Approximate values from a learned model for real and hypothetical materials.

compound, method, remark, result
"KNb0.5Ta0.5O3/Pb0.5Ba0.5SnO3 heterojunction, (001) orientation, at the in-plane lattice constant of SrTiO3", an ML model of a dielectric-dependent hybrid + spin-orbit coupling, this method failed a lab check, valence band offset (KTa0.5Nb0.5O3 relative to Ba0.5Pb0.5SnO3) -0.38 eV
CaHfO3/La0.5Bi0.5ScO3 on La0.5Bi0.5ScO3(001), an ML model of a dielectric-dependent hybrid + spin-orbit coupling, this method failed a lab check, valence band offset (CaHfO3 relative to La0.5Bi0.5ScO3) -1.20 eV
K0.5Na0.5TaO3/SrSnO3 on NaSbO3(001), an ML model of a dielectric-dependent hybrid + spin-orbit coupling, this method failed a lab check, valence band offset (K0.5Na0.5TaO3 relative to SrSnO3) 0.40 eV
"Na0.5K0.5NbO3/AgNbO3 heterojunction, (001) orientation, at the in-plane lattice constant of KNbO3", an ML model of a dielectric-dependent hybrid + spin-orbit coupling, this method failed a lab check, valence band offset (K0.5Na0.5NbO3 relative to AgNbO3) -0.65 eV